A fitted model's guesses for possibly hypothetical materials:

A neutral vacant Te site (VTe) in strontium telluride [Fm-3m, cubic] (Te-rich) was studied in ML-r2SCAN+rVV10, where its formation energy before geometry optimization equals 4.75 eV.

ordered K₁.₅Li₀.₅FeO₄ [C2/c, monoclinic] was studied in ML-r2SCAN, where its max. atomic moment equals 1.37 μB.

Within ML-r2SCAN shifted to the HSE06 gap, Be₂₃Si₅N₂₂ [Pmm2, orthorhombic] is found to have a long-wavelength refractive-index anisotropy of 0.0246.

Tb(NO3)3 [P21/c] was studied in ML-r2SCAN+rVV10 shifted to the HSE06 gap, where its direct absorption coefficient at 589 nm equals 0.0 per μm.

Within ML-r2SCAN+rVV10, ZnLu₃H₂O₅ [P3m1, trigonal] is found to have a mh* along c of 8.0 m_e.

Within ML-r2SCAN, Ga₈Pt₂Ir [C2/m, monoclinic] is found to have a bulk modulus of 112 GPa.

Within ML-r2SCAN, VRuRhO₆ [P4₂nm, tetragonal] is found to have a maximum integrated spin magnetization within an atomic sphere of 0.95 μB.

YSc5Mg4 [P4/mmm] was studied in ML-r2SCAN, where its imaginary part of the interband dielectric function at 1.25 eV equals 22.7.

MgSrOS [P4/nmm, tetragonal] (300 K) was studied in ML-r2SCAN, where its median group velocity vg of the heat carriers equals 3.04 km s⁻¹.

YSbO₃ [P-42₁c, tetragonal] was studied in ML-r2SCAN+U, where its F_vib(100 K) equals 55.2 meV atom⁻¹.

Sr6SSe5 [C2/m] was studied in ML-r2SCAN+rVV10 and r2SCAN, where its band strength A of the most intense IR absorption equals 614 km/mol.

Zn3CaS4 [P-43m] (at 300 K) was studied in ML-r2SCAN, where its volumetric heat capacity at constant volume equals 1.72 MJ/(m³ K).

Within ML-r2SCAN, Sc₇Cu₅Mg [Imm2, orthorhombic] is found to have an imaginary part of the interband dielectric function at 2 eV of 12.8.

Within ML-r2SCAN, Ga₃Zn₄PtSr₂ [P-4m2, tetragonal] is found to have a hyperbolic window width of 0.000 eV.

Within ML-r2SCAN, ordered Si₂.₅Sn₀.₅Pd₂ [P4/mmm, tetragonal] is found to have a solar absorptance of an opaque sample of 34.8 %.

Ag₄Sr₂Sc₃ [P-3m1, trigonal] was studied in ML-r2SCAN, where its lowest Drude plasma frequency equals 2.28 eV.